# Learned estimates of DFT results for materials that may not exist (not first-principles results)

Calculations on P4<sub>2</sub>/mnm ZnF<sub>2</sub> (100)/Cc Cu<sub>2</sub>SnS<sub>3</sub> (010) with ML-r2SCAN+rVV10 (remark: this method failed a lab check) yield a separation work of 0.75 J/m2.

Calculations on Fm-3m Al (111)/Pnnm PtO<sub>2</sub> (010) with ML-r2SCAN+rVV10 (remark: this method failed a lab check) yield a separation work of 5.29 J/m2.

With ML-r2SCAN+rVV10, we obtain for R-3c InBO<sub>3</sub> (10-11)/C2/c Nb<sub>2</sub>O<sub>5</sub> (100) (remark: this method failed a lab check) a separation work of 1.06 J/m2.

With ML-r2SCAN+rVV10, we obtain for Fm-3m BaTe (100)/Pnma TiSi (110) (remark: this method failed a lab check) a separation work of 0.80 J/m2.

With ML-r2SCAN+rVV10, we obtain for P212121 Ag2GeO3(001) on P63/mmc MoSe2(0001), fit 2 (remark: this method failed a lab check) a separation work of 0.55 J/m2.

With ML-r2SCAN+rVV10, we obtain for P6<sub>3</sub>/mmc Tc (0001)/C2/c Y<sub>2</sub>SiO<sub>5</sub> (11-1) (remark: this method failed a lab check) a separation work of 1.31 J/m2.

Calculations on Fm-3m ZrN(100) on Fm-3m ScS(100), fit 2 with ML-r2SCAN+rVV10 (remark: this method failed a lab check) yield a separation work of 1.05 J/m2.

With ML-r2SCAN+rVV10, we obtain for P-3m1 ZrS<sub>2</sub> (0001)/C2/m TaSb<sub>2</sub> (10-1) (remark: this method failed a lab check) a separation work of 0.27 J/m2.

With ML-r2SCAN+rVV10, we obtain for I4/mmm MoSi2(110) on P63cm YInO3(10-10) (remark: this method failed a lab check) a separation work of 1.64 J/m2.

With ML-r2SCAN+rVV10, we obtain for P4/nmm BiOBr(001) on P63/mmc Li3P(10-10) (remark: this method failed a lab check) a separation work of 0.31 J/m2.

With ML-r2SCAN+rVV10, we obtain for P4<sub>2</sub>/mnm TaO<sub>2</sub> (100)/I4/mmm NbGa<sub>3</sub> (001) (remark: this method failed a lab check) a separation work of 1.54 J/m2.

Calculations on P6<sub>3</sub>/mmc Ru (10-10)/P-43m Cu<sub>3</sub>NbS<sub>4</sub> (110) with ML-r2SCAN+rVV10 (remark: this method failed a lab check) yield a separation work of 2.30 J/m2.